Rough figures, taken from calculations and perturbed at random

diamond cubic Si (Fd-3m), Ge on Si's site next to Sb on Si's site by approximate HSE06 => binding energy at E_F = the conduction band's bottom -0.12 eV
zinc-blende GaSb, Si_Sb-Zn_Ga pair by approximate HSE06 => binding energy for all-neutral constituents 0.16 eV